Surrogate-model predictions

Q: What does estimated HSE06 give for Sn on Mg's site next to interstitial H in MgO (Fm-3m) (remark: shallow levels aren't counted)?
A: The ε(0/−) − E_v is 5.22 eV.

Q: What does estimated HSE06 give for B on Zr's site next to interstitial Na in monoclinic ZrO2 (P21/c) (remark: shallow levels aren't counted)?
A: The ε(2+/+) − E_v is 0.49 eV.

Q: What does ML-predicted HSE06 give for B on Hf's site next to La on Si's site in HfSiO4 (I41/amd) (remark: shallow levels aren't counted)?
A: The ε(0/−) − E_v is 1.51 eV.

Task: estimate the ML-estimated HSE06 result for a Cl interstitial defect adjacent to a Fe substitutional on C in 4H-SiC (P63mc) (remark: shallow levels aren't counted).
Answer: ε(−/2−) − E_v 3.04 eV

Q: What does estimated HSE06 give for Ti on In's site next to interstitial H in zinc-blende InP (F-43m) (remark: shallow levels aren't counted)?
A: The ε(+/0) − E_v is 1.06 eV.

Task: estimate the ML-HSE06 result for a F substitutional on O adjacent to a Be substitutional on Hf in monoclinic ordered Hf0.5Zr0.5O2 (Pc) (modeled as an ordered alloy) (remark: shallow levels aren't counted).
Answer: ε(−/3−) − E_v 5.53 eV

Task: estimate the estimated HSE06 result for a H interstitial defect adjacent to a W substitutional on Ti in antiferrodistortive SrTiO3 (remark: shallow levels aren't counted).
Answer: ε(2+/+) − E_v 3.21 eV

Task: estimate the surrogate HSE06 result for Be on In's site next to Be on In's site in bixbyite In2O3 (Ia-3) (remark: shallow levels aren't counted).
Answer: ε(0/−) − E_v 1.7 eV

Q: What does surrogate HSE06 give for a Cr interstitial defect adjacent to a Se substitutional in Si-I (remark: shallow levels aren't counted)?
A: The ε(+/0) − E_v is 1.03 eV.

Q: What does estimated HSE06 give for a Nb substitutional on Si adjacent to a Br substitutional on O in α-quartz SiO2 (P3221) (remark: shallow levels aren't counted)?
A: The ε(0/−) − E_v is 6.49 eV.

Q: What does surrogate HSE06 give for Se on N's site next to Si on Al's site in wurtzite AlN (P63mc) (remark: shallow levels aren't counted)?
A: The ε(2+/+) − E_v is 4.23 eV.

Q: What does ML-HSE06 give for a Li interstitial defect adjacent to a Si substitutional on Al in sapphire (Al2O3) (remark: shallow levels aren't counted)?
A: The ε(2+/0) − E_v is 6.12 eV.

Q: What does estimated HSE06 give for a Sn substitutional on Si adjacent to a B substitutional on Si in beta-Si3N4 (remark: shallow levels aren't counted)?
A: The ε(−/3−) − E_v is 4.69 eV.

Q: What does ML-estimated HSE06 give for Al on Si's site next to Cu on Si's site in Si2N2O (Cmc21) (remark: shallow levels aren't counted)?
A: The ε(2−/3−) − E_v is 3.25 eV.

Q: What does ML-estimated HSE06 give for a Ni interstitial defect adjacent to an O substitutional on F in fluorite CaF2 (remark: shallow levels aren't counted)?
A: The ε(−/2−) − E_v is 9.4 eV.

Q: What does ML-estimated HSE06 give for Re on Ga's site next to interstitial Co in InGaZnO4 (P2/m) (an ordered alloy) (remark: shallow levels aren't counted)?
A: The ε(6+/5+) − E_v is 0.8 eV.

Task: estimate the estimated HSE06 result for a Zn substitutional on Ti adjacent to a Nb substitutional on Ti in anatase TiO2 (I41/amd) (remark: shallow levels aren't counted).
Answer: ε(+/−) − E_v 1.08 eV

Task: estimate the ML-predicted HSE06 result for a Li interstitial defect adjacent to a F interstitial defect in monoclinic Ga2O3 (remark: shallow levels aren't counted).
Answer: ε(+/0) − E_v 0.85 eV

Q: What does surrogate HSE06 give for a W substitutional on Ce adjacent to a Ti substitutional on Ce in fluorite CeO2 (remark: shallow levels aren't counted)?
A: The ε(0/−) − E_v is 3.21 eV.

Q: What does ML-predicted HSE06 give for a Hf vacancy adjacent to an In substitutional on Hf in baddeleyite-type HfO2 (remark: shallow levels aren't counted)?
A: The ε(0/−) − E_v is 1.14 eV.

Q: What does ML-predicted HSE06 give for a H interstitial defect adjacent to a Mo substitutional on Ga in zinc blende GaSb (remark: shallow levels aren't counted)?
A: The ε(2+/+) − E_v is 0.05 eV.

Q: What does ML-estimated HSE06 give for a vacancy of Ga next to a vacancy of Ga in wurtzite GaN (P63mc) (remark: shallow levels aren't counted)?
A: The ε(2+/+) − E_v is 0.35 eV.

Task: estimate the ML-estimated HSE06 result for a Re substitutional on Ga adjacent to an In substitutional on Ga in cubic GaAs (remark: shallow levels aren't counted).
Answer: ε(+/0) − E_v 0.64 eV

Q: What does ML-HSE06 give for Mg on Ge's site next to interstitial Be in rutile GeO2 (P42/mnm) (remark: shallow levels aren't counted)?
A: The ε(+/0) − E_v is 0.42 eV.

Task: estimate the estimated HSE06 result for a Cl substitutional on O adjacent to an Al substitutional on Sn in rutile SnO2 (remark: shallow levels aren't counted).
Answer: ε(+/0) − E_v 0.63 eV

Task: estimate the estimated HSE06 result for a La vacancy adjacent to a Li substitutional on Al in rhombohedral LaAlO3 (remark: shallow levels aren't counted).
Answer: ε(+/0) − E_v 0.48 eV

Q: What does ML-predicted HSE06 give for a Cr interstitial defect adjacent to a Ta substitutional on Cu in cuprite Cu2O (remark: shallow levels aren't counted)?
A: The ε(+/0) − E_v is 1.64 eV.

Task: estimate the surrogate HSE06 result for a Ni substitutional on Ga adjacent to a Mg substitutional on Ga in cubic GaP (remark: shallow levels aren't counted).
Answer: ε(−/2−) − E_v 0.73 eV

Q: What does surrogate HSE06 give for a Zr substitutional on W adjacent to a Ti substitutional on W in 2H-WSe2 (remark: shallow levels aren't counted)?
A: The ε(2−/3−) − E_v is 1.2 eV.

Q: What does ML-predicted HSE06 give for interstitial Cr next to interstitial Zn in wurtzite ZnO (P63mc) (remark: shallow levels aren't counted)?
A: The ε(3+/2+) − E_v is 1.12 eV.

Q: What does ML-HSE06 give for an Al substitutional on Zn adjacent to an Ag substitutional on Zn in cubic ZnSe (remark: shallow levels aren't counted)?
A: The ε(+/0) − E_v is 0.12 eV.

Task: estimate the ML-estimated HSE06 result for interstitial H next to interstitial Mn in C (Fd-3m) (remark: shallow levels aren't counted).
Answer: ε(+/0) − E_v 3.32 eV